Estimates for ideal, clean interfaces

At the estimated r2SCAN+rVV10 level, Pm-3m NbRh3(100) on Fm-3m Pt(111) shows a work of separation of 5.42 J/m².

At the estimated r2SCAN+rVV10 level, Pt(001) in contact with CaO(110) (remark: this method failed a lab check: a work of adhesion's change between two substrates) shows a work of separation of 2.07 J/m².